Machine-learning estimates, not calculations

Formula & Method & Remark & Result \\
\hline
orthorhombic Pt$_2$Ge$_3$ (100)/orthorhombic Mo$_2$C (111) junction & ML-r2SCAN+rVV10 & - & work per unit area to separate the interface into two free surfaces 3.7 J m⁻² \\
Fm-3m Pd(111) on P4/mmm TiAl(001) & ML-r2SCAN+rVV10 & - & work per unit area to separate the interface into two free surfaces 5.5 J m⁻² \\
tetragonal InGaSb$_2$ (001) [zincblende (100)]/orthorhombic YCuS$_2$ (100) junction & ML-r2SCAN+rVV10 & - & work per unit area to separate the interface into two free surfaces 0.5 J m⁻² \\
tetragonal Mo$_5$Si$_3$ (101)/tetragonal KAgO (101) junction & ML-r2SCAN+rVV10 & this method failed a lab check: work of separation & work per unit area to separate the interface into two free surfaces 1.8 J m⁻² \\
P63/mmc Ti3SiC2(0001) on P-3m1 SrZn2P2(10-11) & ML-r2SCAN+rVV10 & this method failed a lab check: work of separation & work per unit area to separate the interface into two free surfaces 2.2 J m⁻² \\
cubic Ta (100)/hexagonal TiSe (10$\bar{1}$0) junction & ML-r2SCAN+rVV10 & - & work per unit area to separate the interface into two free surfaces 2.8 J m⁻² \\
Pm-3m ScPd3(111) on Pm-3m ThTe(111) & ML-r2SCAN+rVV10 & - & work per unit area to separate the interface into two free surfaces 3.2 J m⁻² \\
P-3m1 Pr2O3(0001) on P63/mmc K3P(10-10) & ML-r2SCAN+rVV10 & - & work per unit area to separate the interface into two free surfaces 0.4 J m⁻² \\
I41/amd Mo2N(001) on I4/m Hf5Te4(110) & ML-r2SCAN+rVV10 & - & work per unit area to separate the interface into two free surfaces 1.8 J m⁻² \\
Fm-3m LuS(100) on Fm-3m Cs2TeCl6(111) & ML-r2SCAN+rVV10 & this method failed a lab check: work of separation & work per unit area to separate the interface into two free surfaces 1.3 J m⁻² \\
monoclinic Cu$_6$Sn$_5$ (001)/orthorhombic AlGaN$_2$ (110) [wurtzite (10-10)] junction & ML-r2SCAN+rVV10 & this method failed a lab check: work of separation & work per unit area to separate the interface into two free surfaces 1.5 J m⁻² \\
cubic YAg (110)/tetragonal CaHI (001) junction & ML-r2SCAN+rVV10 & this method failed a lab check: work of separation & work per unit area to separate the interface into two free surfaces 0.3 J m⁻² \\
tetragonal Zr$_3$Ge (100)/tetragonal Zr$_5$Te$_4$ (100) junction & ML-r2SCAN+rVV10 & - & work per unit area to separate the interface into two free surfaces 1.6 J m⁻² \\
F-43m AlP(111)A on I4/mmm Dy2O2Te(101) & ML-r2SCAN+rVV10 & - & work per unit area to separate the interface into two free surfaces 1.4 J m⁻² \\
tetragonal In (110)/orthorhombic Ni$_2$Si (101) junction & ML-r2SCAN+rVV10 & - & work per unit area to separate the interface into two free surfaces 2.3 J m⁻² \\
cubic Pt (100)/orthorhombic TiSi (001) junction & ML-r2SCAN+rVV10 & - & work per unit area to separate the interface into two free surfaces 4.9 J m⁻² \\
cubic ScPt (111)/tetragonal Hf$_3$Ge$_2$ (111) junction & ML-r2SCAN+rVV10 & - & work per unit area to separate the interface into two free surfaces 3.5 J m⁻² \\
orthorhombic GeAsSe (001)/tetragonal AgTcO$_4$ (001) junction & ML-r2SCAN+rVV10 & - & work per unit area to separate the interface into two free surfaces 0.4 J m⁻² \\
C2/m CuAl(11-2) on Fm-3m InTe(100) & ML-r2SCAN+rVV10 & - & work per unit area to separate the interface into two free surfaces 1.1 J m⁻² \\
La (001) deposited on tugarinovite-type MoO$_2$ (100) & ML-r2SCAN+rVV10 & this method has passed no lab check, and failed one on pairs that react & reversible work per unit area to separate the interface into two free surfaces 2.9 J m⁻² \\
cubic YIr$_2$ (110)/hexagonal Ti (10$\bar{1}$1) junction & ML-r2SCAN+rVV10 & - & work per unit area to separate the interface into two free surfaces 5.4 J m⁻² \\
W (110) deposited on rock salt-type SrO (110) & ML-r2SCAN+rVV10 & this method failed a lab check: a work of adhesion's change between two substrates & reversible work per unit area to separate the interface into two free surfaces 1.9 J m⁻² \\
Pm-3m TbZn(111) on F-43m CdS(111)B & ML-r2SCAN+rVV10 & this method failed a lab check: work of separation & work per unit area to separate the interface into two free surfaces 2.9 J m⁻² \\
cubic Au (110)/orthorhombic CsCuO (110) junction & ML-r2SCAN+rVV10 & this method failed a lab check: work of separation & work per unit area to separate the interface into two free surfaces 0.5 J m⁻² \\
I4/mmm TiH2(112) on Pnma YF3(010) & ML-r2SCAN+rVV10 & this method failed a lab check: work of separation & work per unit area to separate the interface into two free surfaces 1.1 J m⁻² \\
P-31m CdAs2O6(10-10) on P21/m TiS3(001) & ML-r2SCAN+rVV10 & - & work per unit area to separate the interface into two free surfaces 0.3 J m⁻² \\
hexagonal Ru (10$\bar{1}$1)/orthorhombic YAlO$_3$ (001) junction & ML-r2SCAN+rVV10 & this method failed a lab check: work of separation & work per unit area to separate the interface into two free surfaces 1.7 J m⁻² \\
Fm-3m HoTe(100) on I4/mmm WSi2(001) & ML-r2SCAN+rVV10 & - & work per unit area to separate the interface into two free surfaces 1.8 J m⁻² \\
tetragonal Zr$_3$GeO$_8$ (101)/cubic KHgF$_3$ (110) junction & ML-r2SCAN+rVV10 & - & work per unit area to separate the interface into two free surfaces 1.8 J m⁻² \\
cubic Rh (100)/cubic Ag$_2$O (100) junction & ML-r2SCAN+rVV10 & this method failed a lab check: work of separation & work per unit area to separate the interface into two free surfaces 3.2 J m⁻² \\
hexagonal YSi$_2$ (10$\bar{1}$0)/cubic NiO (100) junction & ML-r2SCAN+rVV10 & this method failed a lab check: work of separation & work per unit area to separate the interface into two free surfaces 1.1 J m⁻² \\
Ibam SiSe2(010) on Cmcm Sr3Sn2O7(100) & ML-r2SCAN+rVV10 & - & work per unit area to separate the interface into two free surfaces 0.3 J m⁻² \\